Surrogate-model predictions

Q: What does estimated r2SCAN+rVV10 give for P63/mmc Ru(10-10) with a P63/mmc Cr2AlC(0001) overlayer?
A: The W_sep is 5.8 J m⁻².

Q: What does estimated r2SCAN+rVV10 give for I41/amd Sn(100) with an I4/mmm VNi3(101) overlayer?
A: The W_sep is 3.4 J m⁻².

Q: What does estimated r2SCAN+rVV10 give for Pnma SrNbO3(010) on I4/mmm SrGa4(101)?
A: The W_sep is 1.5 J m⁻².

Task: estimate the estimated r2SCAN+rVV10 result for P42/ncm AuBr(001) with a Fm-3m LiF(100) overlayer.
Answer: W_sep 0.2 J m⁻²

Q: What does estimated r2SCAN+rVV10 give for Al(111) on TaN(001) (rock salt structure) (remark: this method has passed no lab check, and failed one on pairs that react)?
A: The W_sep is 2.1 J m⁻².

Q: What does estimated r2SCAN+rVV10 give for RuAl(110) on LiTaO3(10−10) (lithium niobate structure) (remark: this method failed a lab check: a work of adhesion's change between two substrates)?
A: The W_sep is 1.4 J m⁻².

Q: What does estimated r2SCAN+rVV10 give for P6/mmm NbB2(0001) with a Fd-3m LaMg2(111) overlayer?
A: The W_sep is 4 J m⁻².

Q: What does estimated r2SCAN+rVV10 give for Fm-3m PaN(100) with a P213 CoSi(110) overlayer?
A: The W_sep is 2.3 J m⁻².